{"compound": "Gd2PbAt2", "space_group": "P-3m1, no. 164", "method": "ML-r²SCAN+rVV10", "effective hole mass [m₀]": 0.89}
{"compound": "GdBe2BiP2O10", "space_group": "P-1, no. 2", "method": "ML-DFT (r2SCAN)", "effective hole mass [m₀]": 5.1}
{"compound": "Nb2Ni3Se8", "space_group": "Pbam, no. 55", "method": "ML-DFT (r2SCAN)", "effective hole mass [m₀]": 1.89}
{"compound": "Cs2CaH4", "space_group": "I4/mmm", "method": "ML-DFT (r2SCAN)", "effective hole mass [m₀]": 1.73}
{"compound": "Ba2UO5", "space_group": "Pnma, no. 62", "method": "ML-r²SCAN+U", "effective hole mass [m₀]": 3.9}
{"compound": "CAsOF7", "space_group": "P-1, no. 2", "method": "ML-DFT (r2SCAN)", "effective hole mass [m₀]": 31.9}
{"compound": "Na2TlLaF8", "space_group": "P-1, no. 2", "method": "ML-DFT (r2SCAN)", "effective hole mass [m₀]": 7.2}
{"compound": "GdSF", "space_group": "P4/nmm, no. 129", "method": "ML-DFT (r2SCAN)", "effective hole mass [m₀]": 0.76}
{"compound": "La2Cl6", "space_group": "Pnma, no. 62", "method": "ML-r²SCAN+rVV10", "effective hole mass [m₀]": 2.47}
{"compound": "SrCd2Sb2", "space_group": "P-3m1, no. 164", "method": "ML-r²SCAN+rVV10", "effective hole mass [m₀]": 0.291}
{"compound": "ordered Mg0.75Zn0.25O", "space_group": "R-3m, no. 166", "method": "ML-DFT (r2SCAN)", "effective hole mass [m₀]": 2.31}
{"compound": "Sr2CuMnTe3Ge", "space_group": "P4/nmm", "method": "ML-hybrid DFT (HSE06)", "effective hole mass [m₀]": 0.42}
{"compound": "Ag2ScPuS4", "space_group": "P2/m, no. 10", "method": "ML-r²SCAN+rVV10", "effective hole mass [m₀]": 1.29}
{"compound": "Zn2PBr", "space_group": "I-42d, no. 122", "method": "ML-r²SCAN+rVV10", "effective hole mass [m₀]": 0.94}
{"compound": "AgZn2F5", "space_group": "Cmcm, no. 63", "method": "ML-DFT (r2SCAN)", "effective hole mass [m₀]": 4.7}
{"compound": "Si5O(PO4)6", "space_group": "R-3, no. 148", "method": "ML-DFT (r2SCAN)", "effective hole mass [m₀]": 5.0}